ML estimates (not simulated directly):

Calculations on Sr3P4(100) on Si(100) with ML-r²SCAN+rVV10 (remark: this method failed a lab check) yield a work of separation W_sep of 1.60 J m-2. Calculations on the interface between TiN(001) and Pb-terminated tetragonal perovskite-type PbTiO3(100) with ML-r²SCAN+rVV10 (remark: this method failed a lab check) yield a work of separation W_sep of 0.75 J m-2. Calculations on a V2MnSi(001) slab (P4_2/n, no. 86) with ML-r2SCAN yield a work function φ of 4.33 eV. Calculations on a-Ni63Co37 (at.%) with ML-r2SCAN (remark: a learned potential made the glass) yield a per-atom formation energy of 0.09 eV/atom.